Properties predicted by machine learning for materials that may not exist:

Ag4 Al6 Hf8 Ir3 Ta2 (space group #63)
functional: ML-DFT (r2SCAN)
optical dielectric constant (real part, 633 nm): 2

Cu22 Li3 Si4 Sn4 (space group #2)
functional: ML-DFT (r2SCAN)
optical dielectric constant (real part, 633 nm): -8

In1 Pb2 Se2 Te2 (space group #127)
functional: ML-r2SCAN+rVV10
optical dielectric constant (real part, 633 nm): 14

Mg6AuAl (space group P4/mmm)
functional: ML-DFT (r2SCAN)
optical dielectric constant (real part, 633 nm): -29